film of AgMg(110) on V2C(111) (ζ-Fe2N type) by ML-r2SCAN+rVV10 (remark: this method failed a lab check) -> work of separation 2.34 J m-2
film of Zr(0001) on MoC(10−11) (tungsten carbide type) by ML-r2SCAN+rVV10 (remark: this method failed a lab check) -> work of separation 4.33 J m-2
film of Fe(110) on LaB6(111) (calcium hexaboride type) by ML-r2SCAN+rVV10 (remark: this method failed a lab check) -> work of separation 2.92 J m-2
film of Sr(111) on Ni2Si(210) (Co2Si type) by ML-r2SCAN+rVV10 (remark: this method failed a lab check) -> work of separation 2.25 J m-2